Machine-learning estimates, not calculations

[ML-estimated r2SCAN+rVV10] hexagonal ZnO(0001)A/A-type Nd2O3(0001) stack: work of separation = 2.55 J/m²
[ML-estimated r2SCAN+rVV10] hexagonal MgB2(10-11)/fcc Ni(100) stack: work of separation = 3.81 J/m²
[ML-estimated r2SCAN+rVV10] cubic YSb(100)/hexagonal VB2(10-12) stack: work of separation = 2.53 J/m²
[ML-estimated r2SCAN+rVV10] tetragonal Ni3P(100)/monoclinic NdSe2(100) stack (remark: this method failed a lab check: work of separation): work of separation = 1.87 J/m²
[ML-estimated r2SCAN+rVV10] C15 LuIr2(110)/tetragonal Hf5Te4(110) stack: work of separation = 2.58 J/m²
[ML-estimated r2SCAN+rVV10] rhombohedral RbYS2(10-14)/zircon-type CaCrO4(101) stack: work of separation = 0.53 J/m²
[ML-estimated r2SCAN+rVV10] Pm-3m PrHg(110) on C2/c YNbO4(010) (remark: this method failed a lab check: work of separation): work of separation = 0.99 J/m²
[ML-estimated r2SCAN+rVV10] cubic LuS(100)/L10 MnPt(001) stack: work of separation = 2.2 J/m²
[ML-estimated r2SCAN+rVV10] orthorhombic Ag3PSe4(010)/InSe(0001) [P63/mmc] stack: work of separation = 0.25 J/m²
[ML-estimated r2SCAN+rVV10] orthorhombic IrSi(011)/orthorhombic SrRuO3(010) stack: work of separation = 2.44 J/m²
[ML-estimated r2SCAN+rVV10] tetragonal NbP(001)/cubic LaRh2(100) stack: work of separation = 3.61 J/m²
[ML-estimated r2SCAN+rVV10] Fm-3m Al(111) on Pm-3m LaB6(111): work of separation = 1.32 J/m²
[ML-estimated r2SCAN+rVV10] monoclinic Ta2O5(100)/rhombohedral Al2O3(0001) stack: work of separation = 1.19 J/m²
[ML-estimated r2SCAN+rVV10] orthorhombic TiGe2(111)/α-MoB(001) stack: work of separation = 2.69 J/m²
[ML-estimated r2SCAN+rVV10] hexagonal Ta5N6(10-10)/orthorhombic SrGd2O4(001) stack (remark: this method failed a lab check: work of separation): work of separation = 2 J/m²
[ML-estimated r2SCAN+rVV10] hexagonal Mg(0001)/orthorhombic ThS2(001) stack (remark: this method failed a lab check: work of separation): work of separation = 0.84 J/m²